| Formula | Space group | Method | Im(ε) at 633 nm |
|---|---|---|---|
| tetragonal Zn$_2$Al$_2$Ge | I4/mmm, tetragonal | ML-DFT (r2SCAN) | 38.9 |